Within ML-r2SCAN+rVV10 with HSE06 band edges, R-3m Bi(01-12) on R-3m Bi2Te2S(0001) (remark: this method failed a lab check) is found to have an electron barrier of -0.78 eV.
Within ML-r2SCAN+rVV10 with HSE06 band edges, a tetragonal Ti5Se4(100)/hexagonal AcCl3(10-10) stack (remark: this method failed a lab check) is found to have an electron barrier of 1.43 eV.
a fcc Cu(111)/tetragonal SrO2(001) stack was studied in ML-r2SCAN+rVV10 with HSE06 band edges (remark: this method failed a lab check), where its electron barrier equals 3.25 eV.
Within ML-r2SCAN+rVV10 with HSE06 band edges, P4/mmm TiAl(110) on P63mc CdS(10-10), fit 4 (remark: this method failed a lab check) is found to have an electron barrier of 0.16 eV.
Within ML-r2SCAN+rVV10 with HSE06 band edges, P63/m Nb3S4(10-10) on Amm2 La4O4Se3(100) (remark: this method failed a lab check) is found to have an electron barrier of 0.53 eV.
a tetragonal TiAl(110)/tetragonal SnO2(100) stack was studied in ML-r2SCAN+rVV10 with HSE06 band edges (remark: this method failed a lab check), where its electron barrier equals -0.59 eV.
I41/amd Sn(110) on Pnma NdRhO3(100) was studied in ML-r2SCAN+rVV10 with HSE06 band edges (remark: this method failed a lab check; 4f levels left out), where its electron barrier equals 0.91 eV.
a cubic NbC(100)/orthorhombic Ca2Sn(001) stack was studied in ML-r2SCAN+rVV10 with HSE06 band edges (remark: this method failed a lab check), where its electron barrier equals 0.58 eV.